{"formula": "In5Pd2Ca", "sg": "No. 71", "case": "paired Ca-on-Pd and Pd-on-Ca antisites, charge: 0", "xc": "ML-r²SCAN", "formation energy of a close antisite pair [eV]": 1.90}
{"formula": "Ti2CaO4", "sg": "No. 63", "case": "paired Ca-on-Ti and Ti-on-Ca antisites, charge: 0", "xc": "ML-r2SCAN+U", "formation energy of a close antisite pair [eV]": 2.10}
{"formula": "Ba2GeP7Pd4", "sg": "No. 70", "case": "paired Pd-on-Ba and Ba-on-Pd antisites, charge: 0", "xc": "ML-r²SCAN", "formation energy of a close antisite pair [eV]": 3.61}
{"formula": "AuPd4Ga4ZnSc6", "sg": "No. 160", "case": "paired Au-on-Pd and Pd-on-Au antisites, charge: 0", "xc": "ML-r²SCAN", "formation energy of a close antisite pair [eV]": 0.00}
{"formula": "Ca3InB3O9", "sg": "No. 148", "case": "paired Ca-on-In and In-on-Ca antisites, charge: 0", "xc": "ML-r²SCAN", "formation energy of a close antisite pair [eV]": 0.98}
{"formula": "Bi2MnAgAs2O2", "sg": "P-4m2", "case": "Ag and Mn on each other's sites, charge: 0", "xc": "ML-r²SCAN", "formation energy of a close antisite pair [eV]": -0.08}
{"formula": "Ba2Mn2O5", "sg": "C2", "case": "Mn and O on each other's sites, charge: 0", "xc": "ML-r²SCAN", "formation energy of a close antisite pair [eV]": 7.81}
{"formula": "LaTe4GeP2", "sg": "No. 129", "case": "paired Te-on-Ge and Ge-on-Te antisites, charge: 0", "xc": "ML-r²SCAN", "formation energy of a close antisite pair [eV]": 1.26}